ML estimates for real and hypothetical materials (not first-principles results)

Q: What does ML-DD-r2SCANH with spin-orbit coupling give for GdLuO3 (No. 148)?
A: The estimated Eg is 6.83 eV.

Task: estimate the ML-r2SCAN+rVV10 result for non-crystalline Al2O3-La2O3 (44 mol% La2O3, balance Al2O3) (remark: a learned potential made the glass).
Answer: gravimetric density 4.78 g/cm^3

Q: What does ML-r2SCAN with HSE06 band edges give for Pt7Cu on 3C-SiC(110) (remark: this method failed a lab check)?
A: The n-type Schottky barrier height is 0.66 eV.

Task: estimate the ML-r2SCAN result for Na15Ag15As6N4 (R-3m).
Answer: ion-clamped dielectric constant (r²SCAN) 9.7

Task: estimate the ML-r2SCAN result for KNaSnSi3As6 (P-1) (remark: without LO-TO splitting).
Answer: highest optical phonon frequency at Γ 424 cm^-1

Q: What does ML-r2SCAN give for a film of Ti2Pd3 on AlGaN2(0001)?
A: The interface energy is 0.61 J/m².

Task: estimate the ML-r2SCAN+rVV10 result for Si3(Cu4O4)2(OH)2 (No. 12).
Answer: me* 1.34 m₀

Q: What does ML-HSE06 give for an Al self-interstitial (Al_i) in GaAl2As3 (No. 36) (remark: further charges may be stable)?
A: The (0/+1) CTL above the VBM is 2.04 eV.